formula & functional & remark & result \\
\hline
β-(In$_{0.125}$Ga$_{0.875}$)$_2$O$_3$/β-Al$_{0.25}$In$_{0.5}$Ga$_{1.25}$O$_3$ interface, coherently strained to ($\bar{2}$01)-oriented β-Ga$_2$O$_3$ & an ML model of a dielectric-dependent hybrid+SOC & this method failed a lab check & conduction band offset ΔE$_c$ (positive if lower in β-In$_{0.25}$Ga$_{1.75}$O$_3$) 0.0 eV \\
PbTiO$_3$/SrGeO$_3$ interface, coherently strained to (001)-oriented Ba$_{0.5}$Ca$_{0.5}$Hf$_{0.75}$Ge$_{0.25}$O$_3$ & an ML model of a dielectric-dependent hybrid+SOC & this method failed a lab check & conduction band offset ΔE$_c$ (positive if lower in PbTiO$_3$) -1.2 eV \\
β-AlIn$_{0.25}$Ga$_{0.75}$O$_3$/β-Al$_{0.5}$In$_{0.25}$Ga$_{1.25}$O$_3$ interface, coherently strained to ($\bar{2}$01)-oriented β-Al$_{0.25}$In$_{0.25}$Ga$_{1.5}$O$_3$ & an ML model of a dielectric-dependent hybrid+SOC & this method failed a lab check & conduction band offset ΔE$_c$ (positive if lower in β-AlIn$_{0.25}$Ga$_{0.75}$O$_3$) -0.3 eV \\
β-(In$_{0.125}$Ga$_{0.875}$)$_2$O$_3$/β-(Al$_{0.375}$Ga$_{0.625}$)$_2$O$_3$ interface, coherently strained to (001)-oriented β-Al$_{0.5}$Ga$_{1.5}$O$_3$ & an ML model of a dielectric-dependent hybrid+SOC & this method failed a lab check & conduction band offset ΔE$_c$ (positive if lower in β-In$_{0.25}$Ga$_{1.75}$O$_3$) 0.9 eV \\
KTa$_{0.5}$Nb$_{0.5}$O$_3$/BaTiO$_3$ interface, coherently strained to (001)-oriented Ba$_{0.5}$Pb$_{0.5}$Ti$_{0.25}$Ge$_{0.75}$O$_3$ & an ML model of a dielectric-dependent hybrid+SOC & this method failed a lab check & conduction band offset ΔE$_c$ (positive if lower in KTa$_{0.5}$Nb$_{0.5}$O$_3$) 0.2 eV \\
Sr0.5Pb0.5Hf0.5Sn0.5O3/Sr0.5Ca0.5HfO3 on PrScO3(001) & an ML model of a dielectric-dependent hybrid+SOC & this method failed a lab check & conduction band offset ΔE$_c$ (positive if lower in Sr$_{0.5}$Pb$_{0.5}$Hf$_{0.5}$Sn$_{0.5}$O$_3$) 1.2 eV \\
β-Al0.75In0.5Ga0.75O3/β-In0.25Ga1.75O3 on β-Ga2O3(010) & an ML model of a dielectric-dependent hybrid+SOC & this method failed a lab check & conduction band offset ΔE$_c$ (positive if lower in β-Al$_{0.75}$In$_{0.5}$Ga$_{0.75}$O$_3$) -0.2 eV \\
PbTiO$_3$/BaHf$_{0.75}$Sn$_{0.25}$O$_3$ interface, coherently strained to (001)-oriented SrTiO$_3$ & an ML model of a dielectric-dependent hybrid+SOC & this method failed a lab check & conduction band offset ΔE$_c$ (positive if lower in PbTiO$_3$) 2.5 eV \\
BaZr$_{0.75}$Sn$_{0.25}$O$_3$/CaHfO$_3$ interface, coherently strained to (001)-oriented PbSnO$_3$ & an ML model of a dielectric-dependent hybrid+SOC & this method failed a lab check & conduction band offset ΔE$_c$ (positive if lower in BaZr$_{0.75}$Sn$_{0.25}$O$_3$) 1.0 eV \\
Ba$_{0.5}$Sr$_{0.5}$HfO$_3$/LaSc$_{0.25}$Lu$_{0.75}$O$_3$ interface, coherently strained to (001)-oriented LaScO$_3$ & an ML model of a dielectric-dependent hybrid+SOC & this method failed a lab check & conduction band offset ΔE$_c$ (positive if lower in Ba$_{0.5}$Sr$_{0.5}$HfO$_3$) 1.3 eV \\
β-In0.25Ga1.75O3/β-Al0.75Ga1.25O3 on β-Al0.5In0.25Ga1.25O3(−201) & an ML model of a dielectric-dependent hybrid+SOC & this method failed a lab check & conduction band offset ΔE$_c$ (positive if lower in β-In$_{0.25}$Ga$_{1.75}$O$_3$) 0.6 eV \\
LaScO$_3$/PbHf$_{0.5}$Ti$_{0.5}$O$_3$ interface, coherently strained to (001)-oriented SrTiO$_3$ & an ML model of a dielectric-dependent hybrid+SOC & this method failed a lab check & conduction band offset ΔE$_c$ (positive if lower in LaScO$_3$) -2.2 eV \\
PbTiO$_3$/AgTaO$_3$ interface, coherently strained to (001)-oriented PbZr$_{0.5}$Ge$_{0.5}$O$_3$ & an ML model of a dielectric-dependent hybrid+SOC & this method failed a lab check & conduction band offset ΔE$_c$ (positive if lower in PbTiO$_3$) 0.4 eV \\
LaAl$_{0.75}$Ga$_{0.25}$O$_3$/LaAl$_{0.5}$Lu$_{0.5}$O$_3$ interface, coherently strained to (001)-oriented SrTiO$_3$ & an ML model of a dielectric-dependent hybrid+SOC & this method failed a lab check & conduction band offset ΔE$_c$ (positive if lower in LaAl$_{0.75}$Ga$_{0.25}$O$_3$) 1.0 eV \\
Ba$_{0.5}$Sr$_{0.5}$TiO$_3$/Ca$_{0.5}$Pb$_{0.5}$ZrO$_3$ interface, coherently strained to (001)-oriented PrScO$_3$ & an ML model of a dielectric-dependent hybrid+SOC & this method failed a lab check & conduction band offset ΔE$_c$ (positive if lower in Ba$_{0.5}$Sr$_{0.5}$TiO$_3$) 1.8 eV \\
β-Al0.25Ga1.75O3/β-Al1.25In0.25Ga0.5O3 on β-AlGaO3(001) & an ML model of a dielectric-dependent hybrid+SOC & this method failed a lab check & conduction band offset ΔE$_c$ (positive if lower in β-Al$_{0.25}$Ga$_{1.75}$O$_3$) 0.4 eV \\